ScCo6Sb10As3 in Cmcm / ML-PBEsol + SOC / ρ(300 K): 65 micro-ohm cm
NpPt3Ir2 in Fmm2 / ML-r²SCAN / ρ(300 K): 61 micro-ohm cm
YPtSi2 in Cmcm / ML-PBEsol + SOC / ρ(300 K): 22.2 micro-ohm cm
NbMn2 in P6/mmm / ML-PBEsol / ρ(300 K): 100 micro-ohm cm
Zr3Ta8C7 in P-3m1 / ML-r²SCAN / ρ(300 K): 19.0 micro-ohm cm
TcAl2 in P6222 / ML-PBEsol / ρ(300 K): 52 micro-ohm cm
Lu3AlO in Pm-3m / ML-r²SCAN / ρ(300 K): 31.7 micro-ohm cm
Y4PtBi in P21/m / ML-PBEsol / ρ(300 K): 152 micro-ohm cm
HfTi3N in Pm-3m / ML-r²SCAN / ρ(300 K): 42.1 micro-ohm cm
Zr2AsTe in P63/mmc / ML-r²SCAN / ρ(300 K): 36.3 micro-ohm cm
Mg2FB6 in P6/mmm / ML-r²SCAN / ρ(300 K): 10.8 micro-ohm cm
SrTa2Ge2 in Cm / ML-r²SCAN / ρ(300 K): 69 micro-ohm cm
Hf6Zr3N in Cmc21 / ML-PBEsol / ρ(300 K): 83 micro-ohm cm
Sr2Ni5Zn5 in Pmmm / ML-r²SCAN / ρ(300 K): 16.3 micro-ohm cm
NbTe3 in P21/m / ML-PBEsol + SOC / ρ(300 K): 92 micro-ohm cm
La2Cu5 in Pmmn / ML-r²SCAN / ρ(300 K): 62 micro-ohm cm